Estimated by a model fitted to DFT

Calculations on a S substitutional on O next to a Ti substitutional on Hf in ferroelectric orthorhombic hafnium dioxide with ML-predicted HSE06 yield a binding energy (positive if they attract) (S_O(0) + Ti_Hf(0) → S_O–Ti_Hf(0)) of 0.79 eV.

With ML-predicted HSE06, we obtain for an interstitial Fe atom next to an interstitial Ni atom in monoclinic zirconium oxide a binding energy (positive if they attract) (Fe_i(+1) + Ni_i(0) → Fe_i–Ni_i(+1)) of 0.34 eV.